{"compound": "Ti6V5Ge4Se20", "space_group": "Pc", "system": "neutral Se vacancy, under selenium-rich conditions", "method": "ML-r2SCAN meta-GGA", "defect formation enthalpy ΔH_f [eV]": 2.48}